Formula	Method	Remark	Mass density ρ_m [g cm⁻³]
melt-quenched amorphous hafnium aluminum silicon oxide (Al/(Hf+Al+Si) = 0.36, Si/(Hf+Al+Si) = 0.13)	ML-r²SCAN+rVV10	a learned potential made the glass	6.64
amorphous Sn44In41Sb15 oxide	ML-r²SCAN+rVV10	a learned potential made the glass	6.64
Zr₀.₄₄Hf₀.₃₁Ca₀.₂₅O₀.₉₁₂N₀.₅₅₉ glass	ML-r²SCAN+rVV10	a learned potential made the glass	6.23
(ZrO₂)₀.₅₄₉(La₂O₃)₀.₂₂(WO₃)₀.₂₃₂ glass	ML-r²SCAN+rVV10	a learned potential made the glass	6.08